Estimates, from a fitted model

ML-estimated forbidden gap [eV]:
Hf2SN2 3.1
YMgCuTe3 1.3
Cd0.11Hg0.89Te 0.15
CaLi2GeSe4 2.5
Zr2PdSe6 [C2/m] 0.67
Hg3(SeF)2 2.4
Lu0.2Yb0.8VO4 3.7
LaMgAgP2 1.0
Si0.08Ge0.92O2 5.1
BaSnO2 2.5
Na2Ga2Te6Sn 1.1
K2Tl2SnS4 2.3
Tb3Rh5O12 1.8
Rb0.9K0.1I 5.7
C9.25N0.75H8 2.7
ErNbTe2O9 3.4
K2SmAsP2S8 2.6
CsMg4Te12Ga5 1.7
zirconium dibromide (ZrBr2) 1.2
CuGa0.4In0.6Te2 [I-42d] 1.1
Na2HgI4 2.8
Mg0.67Er0.1F2.33 3.9
In0.76Ga0.24P 1.6
MnGe2Te3.8Se0.2 [R-3m] 0.68